Estimates, from a fitted model

# ML-estimated thermal expansion coefficient [10⁻⁶ K⁻¹]; ML-estimated formation enthalpy [eV/atom]
RbNd<sub>2</sub>TiVO<sub>8</sub> = 8.7, -3.21
Li2O3 (Ia-3) = 29.8, -1.21
Pt(MoO<sub>4</sub>)<sub>2</sub> = 12.3, -1.51
Ca<sub>3</sub>Co<sub>2</sub>Si<sub>3</sub>O<sub>12</sub> = 7.6, -2.90
Fe<sub>0.9</sub>Ni<sub>0.1</sub> = 11.6, -0.01
Dy<sub>5</sub>Re<sub>2</sub>O<sub>12</sub> = 7.6, -3.19
ZrBr3.13Cl0.1 (P63/mcm) = 28.1, -1.62
BiCrTeS<sub>6</sub> = 12.8, -0.35
Al<sub>1.036</sub>Ni<sub>0.8427</sub>Co<sub>0.0733</sub>Pt<sub>0.046</sub> = 12.8, -0.63
Ta<sub>3</sub>Cr<sub>3</sub>Pt<sub>2</sub>O<sub>16</sub> = 4.8, -2.24
Li0.03Ni0.97B1.92 = 8.7, -0.19
KAl(MoO<sub>4</sub>)<sub>2</sub> = 19.0, -2.36
K<sub>3</sub>TeS<sub>4</sub> = 31.9, -0.93
Zr<sub>2</sub>NSe (P6<sub>3</sub>/mmc) = 9.2, -1.74
CsScS2 = 15.8, -2.01
Sr<sub>2</sub>SnO<sub>3</sub> = 12.7, -2.57
Si<sub>2</sub>Mg = 10.0, -0.03
Al<sub>6</sub>As = 15.1, -0.10
EuFeS<sub>3</sub> = 13.6, -1.34
VP<sub>0.85</sub>O<sub>0.15</sub> = 10.3, -1.01
Ti3Si0.3Ge0.7C2 = 9.0, -0.90
Cs<sub>0.4</sub>Rb<sub>0.6</sub>Cl = 41.3, -2.27
KYMo<sub>0.2</sub>W<sub>1.8</sub>O<sub>8</sub> = 10.7, -2.68
Zr3Si0.4Ge0.6C2 = 8.1, -1.00
Gd<sub>2</sub>NiTiO<sub>6</sub> (P2<sub>1</sub>/c) = 10.0, -3.18
NiTiF<sub>6</sub> = 20.7, -3.06
SmO<sub>13</sub> = 24.7, -0.49
Cs<sub>8</sub>Fe<sub>2</sub>O<sub>7</sub> = 24.8, -1.58
Zn<sub>2</sub>CoN<sub>2</sub> = 12.6, -0.14
Mo<sub>0.08</sub>W<sub>0.92</sub> = 4.8, -0.02
Lu0.4Yb0.6AlSi = 12.7, -0.60
Mg<sub>3</sub>NTa = 11.4, -0.47